Machine-learning estimates, not calculations

Crystal & Symmetry & System & Method & Remark & Result \\
\hline
diamond cubic Si & Fd-3m & interstitial Cr next to interstitial K & estimated HSE06 & - & binding energy for all-neutral constituents 0.31 eV \\
4H-SiC & - & nearest-neighbor pair of substitutional platinum on the silicon sublattice and a Ge_Si substitution & ML-HSE06 & shallow levels aren't counted & location of ε(-1/-2) above the valence band edge 2.55 eV \\
cubic Y2O3 & - & complex of S at an O site and a Te_O substitution & ML-HSE06 & shallow levels aren't counted & location of ε(+2/0) above the valence band edge 2.2 eV \\
monoclinic HfO2 & - & N on O's site next to a vacancy of O & ML-estimated HSE06 & shallow levels aren't counted & transition level above valence band (0/-1) 4.38 eV \\
wurtzite GaN & - & Cd_Ga-P_Ga complex & surrogate HSE06 & - & fixed-charge binding energy for Cd_Ga(-1) + P_Ga(+2) → Cd_Ga–P_Ga(+1) 1.18 eV \\
ZnO & P63mc & Zr substituting Zn and migrating via a Zn vacancy [0], wurtzite & ML-estimated r2SCAN & - & long-range migration barrier 1.43 eV \\
cubic BN & - & Mg substituting for B paired with Sc substituting for B & surrogate HSE06 & shallow levels aren't counted & 0/-1 thermodynamic level below the CBM 4.64 eV \\
bulk 2H-WS2 & - & Al on W's site next to interstitial K & estimated HSE06 & shallow levels aren't counted & ε(0/-1) referenced to the valence band edge 0.18 eV \\
sapphire (Al2O3) & - & Sc on Al's site next to Sn on Al's site & ML-estimated HSE06 & shallow levels aren't counted & +1/-1 level, VBM-referenced 5.67 eV \\
C & - & Ga on C moving with a neighbouring V_C carrying total charge -1, diamond-cubic & ML-predicted HSE06 & - & energy barrier for diffusion (excluding formation) 9.09 eV \\
sphalerite ZnTe & - & single W atom replacing Zn next to substitutional Na on the Zn site & ML-predicted HSE06 & - & charge-neutral pair binding energy 1.32 eV \\
α-quartz SiO2 & - & complex of fluorine replacing an oxygen atom and lithium on the silicon site & estimated HSE06 & shallow levels aren't counted & depth of the +1/0 level below the CBM 6.49 eV \\